Surrogate-model predictions for possibly hypothetical materials (not calculations)

ML-HSE06 run on Bi3MoO6Cl3(001) surface [P21/m], from the bulk band edges finished: ionisation energy = 8.27 eV
ML-HSE06 run on LiTmF4(100) surface [P4/mmm], from the bulk band edges (remark: 4f levels left out) finished: ionisation energy = 10.21 eV
ML-HSE06 run on MoFe2P12 [C2/c], (11-1) surface, from the bulk band edges finished: ionisation energy = 5.50 eV
ML-HSE06 run on NaTbCdTe3 [Cmcm], (010) surface, from the bulk band edges (remark: 4f levels left out) finished: ionisation energy = 4.26 eV
ML-r²SCAN run on CuMg2AlS4(101) surface [I-42m], from the bulk band edges finished: ionisation energy = 5.45 eV
ML-HSE06 run on Sr4SnAs4(100) surface [P-43n], from the bulk band edges finished: ionisation energy = 3.70 eV
ML-r2SCAN+U run on CdMnO3(110) surface [C2221], from the bulk band edges finished: ionisation energy = 6.09 eV
ML-r²SCAN run on indium orthotantalate (InTaO4) [Pnna], (010) surface plane, from the bulk band edges finished: ionisation energy = 7.03 eV